Estimates from a network trained on simulations for possibly hypothetical materials (not calculations).

With ML-HSE06+SOC, we obtain for AlAs0.5625Sb0.4375/In0.125Al0.1875Ga0.6875As, (110) orientation, at the in-plane lattice constant of GaP0.375Sb0.625 (remark: this method failed a lab check) a hole barrier from the first layer into the second of -0.04 eV.

Calculations on the (0 1 0) facet of AgNaAs2Se4 (Pc, monoclinic) with ML-r2SCAN yield a surface energy of 0.21 J/m2.

With ML-PBEsol, we obtain for Al6Fe5Cr (Cmmm, orthorhombic) a resistivity at 300 K of 45.0 μΩ cm.

Calculations on MoMgCa2O6 (P21/c, monoclinic) with ML-r2SCAN (remark: without LO-TO splitting) yield a highest zone-center phonon of 804 cm-1.

With ML-r2SCAN, we obtain for the (1 1 0) facet of Ni6BaP2 (P4/mmm, tetragonal) an adsorption energy of H2O by r2SCAN of -0.81 eV.

Calculations on amorphous Mg43Sc39As9Ta9 oxide with an ML model of a learned potential yield a density of 4.20 g/cm³.

With ML-r2SCAN+rVV10, we obtain for CdTl2MnLu2Se7 (P1, triclinic) an electron effective mass of 1.37 m_e.

Calculations on CdZnSr4Ba2Te8 (P3, trigonal) with ML-r2SCAN+rVV10 yield an electron effective mass of 0.37 m_e.

With ML-r2SCAN+rVV10, we obtain for Nb3AlCd2Ag10Te8Se8 (Cm) a mean lattice thermal conductivity with one isotope of each element at 300 K by the Boltzmann equation in r2SCAN of 0.65 W/(m K).

Calculations on I41/amd Sn(100) on I4/mmm Ba2SnO4(001) with ML-r2SCAN+rVV10 (remark: this method failed a lab check) yield a work of separation of 0.63 J/m².

Calculations on the Cu (111)/BaF2 (110) (fluorite type) interface with ML-r2SCAN+rVV10 (remark: this method failed a lab check) yield a work of separation of 0.38 J/m².

With ML-r2SCAN+rVV10, we obtain for Cmmm Ta5B6(010) on R-3m Sb2Te3(0001) (remark: this method failed a lab check) a work of separation of 1.51 J/m².

Calculations on Ag (110) (Fm-3m)/NaF (100) (Fm-3m) with ML-r2SCAN+rVV10 with HSE06 band edges (remark: this method failed a lab check) yield an electron barrier of 3.55 eV.

With ML-r2SCAN+rVV10, we obtain for Pnma ThSe2(101) on F-43m ZnS(110) (remark: this method failed a lab check) a work of separation of 0.46 J/m².

With ML-PBEsol+U, we obtain for Sn3Se2O2F4 (P21, monoclinic) (remark: without LO-TO splitting) a highest zone-center phonon of 696 cm-1.

Calculations on Bi8Ba24Sb7P (P-1, triclinic) with ML-r2SCAN yield an electronic permittivity by r2SCAN of 9.5.